Source of all values: a machine-learned model estimating the named method's output, not calculations or measurements. Some random noise has been added.

At the estimated r2SCAN level, the dopant segregation energy (best interface site relative to the semiconductor interior, negative if the interface is preferred) for the Eu/Ge(001) interface with Au at an interstitial site (remark: an idealized interface) is -3.1 eV.
At the estimated HSE06 level, the cumulative binding energy for the dopant-decorated vacancy C2AsV in Si (remark: all defects neutral) is 2.5 eV.
For interstitial Mo at the junction of W (bcc) and SiGe(110) (remark: an idealized interface), the interface segregation energy expected from estimated r2SCAN is about -2.9 eV.
Question: For an interface between ZrPt3 and Ge(110) containing an interstitial Pd atom (remark: an idealized interface), what is the segregation energy (dopant energy at the best interface site minus that inside the semiconductor) in estimated r2SCAN? Answer: -1.78 eV.
Result for a dopant-vacancy complex of composition NGa3V in Ge, estimated HSE06 level, total association energy (energy released when the vacancy and all dopants come together, all species neutral): about 3.44 eV.
Result for an overlayer of Al(001) on LaScO3(100) (orthorhombic perovskite structure) with B at an areal density of 13.1 nm^-2 at the buried interface (remark: this method failed a lab check: a work of adhesion's change between two substrates), estimated r2SCAN+rVV10 level, relaxed work of separation (cost per unit area of detaching the film, with the impurity on the more favourable face): about 1.8 J/m².
At the estimated HSE06 level, the pair binding energy (neutral charge states, negative if unbound) for Na substituting for Mo as a nearest neighbour of an added Hf atom on top of the layer in monolayer MoS2 is 6.8 eV.
The estimated HSE06 number for the defect-pair binding energy of Nb occupying one Ga site and the H_O substitutional defect side by side in Ga2O3 (C2/m) (remark: all defects neutral) is 0.59 eV.
The estimated r2SCAN data give the segregation energy (energy change on moving the dopant from inside the semiconductor to its most stable interface site) for a single Zn atom replacing Si at the SiGe(110) face beneath a layer of Zr2Si (remark: an idealized interface) as -1.31 eV.
Estimated neutral binding energy (referenced to the two isolated neutral defects, positive if pairing is favoured) for an empty As lattice site immediately neighbouring Ba substituting for Ga in zinc-blende GaAs (estimated HSE06): about 3.6 eV.
Here the interfacial work of separation for Ga(010) on WSi-ended W5Si3(110) (W5Si3 structure) with Cl at a dose of 1.1e15 cm^-2 trapped beneath the film (remark: this method has passed no lab check, and failed one on pairs that react) is given by estimated r2SCAN+rVV10 as 0.9 J/m2.
For Ag(001) on rhombohedral MoB2-type MoB2(10-14) with a sheet density of 7.1e14 Si atoms per cm² trapped beneath the film (remark: this method has passed no lab check, and failed one on pairs that react), the estimated r2SCAN+rVV10 separation energy per unit area (after relaxation, impurity kept on the side that minimizes the energy) is 2.22 J/m².
Checked the estimated r2SCAN+rVV10 relaxed work of separation for RuAl(110) in contact with Y-ended aluminium diboride-type YB2(11-21) across an interface containing N at a dose of 8.4e14 cm^-2 (remark: this method has passed no lab check, and failed one on pairs that react) and got about 1.8 J/m2.
Modelling a single Au interstitial at the boundary between Si(111) and a film of Mg (remark: an idealized interface) with estimated r2SCAN, one finds that the interface segregation energy (lowest-energy interface site minus semiconductor bulk site) is -3.4 eV.
